Rough figures, taken from calculations and perturbed at random

Si on Hf's site next to Ta on Hf's site in monoclinic HfO2 was studied in approximate HSE06 (remark: some electrons of Si_Hf–Ta_Hf(-2) may be the host's own), where its ε(-1/-2) above the valence band maximum equals 5.01 eV.
Ti in place of one Hf atom next to Y on the Hf site in HfSiO4 (space group I41/amd) was studied in approximate HSE06, where its binding energy with the Fermi level at mid-gap equals 0.04 eV.
A vacancy left by a missing Be atom and a vacancy left by a missing Be atom side by side in bromellite (BeO) was studied in approximate HSE06 (remark: v_Be–v_Be(+2) can rearrange into a lower defect; v_Be–v_Be can rearrange into a lower defect), where its energy released by the reaction v_Be(+1) + v_Be(+1) → v_Be–v_Be(+2) equals 0.21 eV.
Within approximate HSE06, Mg on Al's site next to N on O's site in α-Al2O3 (remark: Mg_Al–N_O(+4) can rearrange into a lower defect; Mg_Al–N_O(+4) may not be converged) is found to have a binding energy of the +4 complex of 1.41 eV.
Te substituting for Si and Sb at a site normally held by Si side by side in Si-I was studied in approximate HSE06, where its binding energy for E_F pinned at the conduction band's bottom equals 0.51 eV.
Within approximate HSE06, Ga_In + V_In complex carrying total charge -3 in In2O3 (space group Ia-3) (bixbyite) is found to have an activation energy for migration (in all three dimensions) of 1.74 eV.
Within approximate HSE06, a nearest-neighbor pair of tin substituting for gallium and manganese substituting for gallium in α-GaN is found to have a position of the +2/+1 level above the VBM of 0.43 eV.
Sc at a Mg site beside Al replacing a Mg atom in rock-salt MgO was studied in approximate HSE06, where its complex binding energy for total charge +1 equals 0.26 eV.
Within approximate HSE06, the nearest-neighbour configuration of the Y-on-Al substitution and a single Zn atom replacing Al in wurtzite AlN (space group P63mc) is found to have a binding energy (Fermi level at the conduction band's bottom) of -0.06 eV.
The Si_Ga-Sn_Ga pair in β-Ga2O3 was studied in approximate HSE06, where its binding energy (positive if they attract) (Si_Ga(+1) + Sn_Ga(+1) → Si_Ga–Sn_Ga(+2)) equals -0.53 eV.
Within approximate HSE06, a complex of N replacing an O atom and a vacancy on the O site in hexagonal La2O3 (remark: a level of N_O–v_O may be missing) is found to have an energy of the +4/+2 transition above the valence band top of 2.01 eV.
Within approximate r2SCAN, Ge on Mo moving with a neighbouring V_Mo in Mo (bcc) is found to have a hopping barrier for long-range diffusion (in all three dimensions) of 1.09 eV.
Ca on La's site next to Sr on La's site in rhombohedral LaAlO3 was studied in approximate HSE06, where its defect-pair binding energy for Ca_La(-1) + Sr_La(-1) → Ca_La–Sr_La(-2) equals -0.13 eV.
The first-neighbour pair formed by Na occupying one Cu site and Zn on the Cu sublattice in Cu2O (space group Pn-3m) was studied in approximate HSE06, where its energy released by the reaction Na_Cu(0) + Zn_Cu(0) → Na_Cu–Zn_Cu(0) equals 0.29 eV.
Mg substituting for Si as a nearest neighbour of P on the Si sublattice in beta-Si3N4 was studied in approximate HSE06, where its location of ε(+1/0) above the valence band edge equals 0.11 eV.
Within approximate HSE06, the Ga_Zr-Sr_Zr pair in monoclinic ZrO2 is found to have a complex binding energy with E_F at mid-gap of 0.35 eV.
O(i) [-2] in bulk hexagonal BN was studied in approximate r2SCAN, where its migration energy (within the (0 0 1) plane) equals 0.56 eV.
Within approximate HSE06, F in place of one S atom paired with a Nb_Mo substitution in bulk 2H-MoS2 is found to have a binding energy in the neutral charge state of 1.39 eV.
Within approximate HSE06, a Cl_S substitution paired with a H_i interstitial in 2H-WS2 (space group P63/mmc) is found to have a 0/-1 thermodynamic level (from VBM) of 1.52 eV.
The F_O-V_Si pair in alpha-quartz SiO2 (space group P3221) was studied in approximate HSE06, where its -1/-2 ionization level above the VBM equals 4.43 eV.
The interstitial Mn atom, q = +2 in crystalline InGaZnO4, with Ga and Zn ordered in rows (unpaired electrons: 5) was studied in approximate HSE06 (remark: In r2SCAN a form with the displaced host atom further from the guest, or the host further rearranged, lies up to 0.4 eV below the lowest compact form), where its migration enthalpy (along [0 1 0]) equals 0.08 eV.
Interstitial magnesium diffusion in GeO2 (space group P3121) (α-quartz, charge +2) was studied in approximate r2SCAN, where its migration barrier (along [0 0 1]) equals 0.08 eV.
Within approximate r2SCAN, Pd_Ti with a neighbouring V_Ti in rock-salt TiC (remark: The search reached its limit of time before it had tried every likely hop, so a lower path is likelier than usual; The C atoms round a vacancy of Ti can bond to each other in many ways, of which a search meets only some) is found to have a kinetic barrier to long-range diffusion (in all three dimensions) of 6.54 eV.
N on C's site next to Sn on C's site in diamond was studied in approximate HSE06, where its binding energy when E_F lies at mid-gap equals 1.78 eV.
Within approximate HSE06, the Si_Hf-V_Zr complex in Hf0.5Zr0.5O2 in hafnia's polar orthorhombic form, with Hf and Zr in alternate (001) planes (remark: Si_Hf–v_Zr(0) can rearrange into a lower defect; the host may rearrange around Si_Hf–v_Zr(0); Si_Hf–v_Zr can rearrange into a lower defect; v_Zr(0) can rearrange into a lower defect; the host may rearrange around v_Zr(0); v_Zr can rearrange into a lower defect) is found to have an energy gain upon Si_Hf(0) + v_Zr(0) → Si_Hf–v_Zr(0) of 0.81 eV.
Interstitial Br atoms in the +1 charge state in TiO2 (anatase) was studied in approximate r2SCAN, where its migration barrier (in all three dimensions) equals 0.99 eV.
Within approximate HSE06, O on As's site next to a vacancy of As in zinc-blende AlAs (remark: the host may rearrange around O_As–v_As(0); O_As–v_As can rearrange into a lower defect) is found to have a binding energy evaluated at mid-gap of 0.95 eV.
Within approximate HSE06, the In_Ga substitutional defect with In substituting for Ga as its nearest neighbour in zinc-blende GaAs (space group F-43m) is found to have an energy lowering upon pairing, In_Ga(0) + In_Ga(0) → In_Ga–In_Ga(0) of 0.31 eV.
A H_i interstitial beside a Ga_Cd substitution in zinc-blende CdTe was studied in approximate HSE06, where its position of the +2/0 level above the VBM equals 0.42 eV.
Na on Sr's site next to Na on Sr's site in tetragonal SrTiO3 was studied in approximate HSE06 (remark: sensitive to the host's soft mode; the perfect host can distort, which the reference lacks), where its defect-pair binding energy for Na_Sr(-1) + Na_Sr(-1) → Na_Sr–Na_Sr(-2) equals 0.1 eV.
K_i^+1 in SnO (tetragonal) was studied in approximate HSE06, where its migration barrier (within the (0 0 1) plane) equals 0.48 eV.
Within approximate r2SCAN, Pt substituting Rh and migrating via a Rh vacancy in Rh (fcc) is found to have an energy barrier for diffusion (excluding formation) (in all three dimensions) of 2.15 eV.